These calculated values have been blurred a little, so none is exact.

The approximate r2SCAN valence band offset Ev(In0.5Ga0.5P) − Ev(GaAs) for the interface of In0.5Ga0.5P on GaAs(001) is about -0.4 eV.
Entry for In_{Ga}–Ca_{Ga} in wurtzite GaN: approximate r2SCAN (1+/0) donor level above the valence band = -0.12 eV.
Our approximate HSE06 estimate of the Eb for neutral pair from neutral constituents (> 0 is attractive) for Se_{Si}–Sb_{Si} in diamond cubic Si (Fd-3m, #227) is about 0.64 eV.
Result for cubic AcH2(111) on rhombohedral CrGeTe3(0001) (remark: this method failed a lab check: work of separation), approximate r2SCAN+rVV10 level, work of separation: 1.42 J m-2.
Within approximate r2SCAN, the E_seg (relative to bulk Si0.5Ge0.5) for Ga in place of Ge or Si at the interface of Si0.5Ge0.5 on Si(001) (1.69×10¹⁴ per cm²) (remark: the alloy is an ordered stand-in) comes to about 0.05 eV.
The valence band offset Ev(bottom layer) − Ev(top layer) for a bilayer with WSeS on top of MoS2 (remark: this method failed a lab check: barrier for holes), according to approximate r2SCAN+rVV10 with HSE06 band edges, is about -0.53 eV.
The change in n-type Schottky barrier height obtained with approximate HSE06 with spin–orbit coupling for substitutional As on Si site 2 (2 Mo and 3 Si neighbors) in layer 1 of the a-Mo0.33Si0.67/Si interface (sample 1) is 0.05 eV.
